Estimated by a model fitted to DFT

estimated r²SCAN run on anatase titanium(IV) oxide, interstitial gallium (Ga_i) diffusion, q=+1 finished: migration barrier = 1.01 eV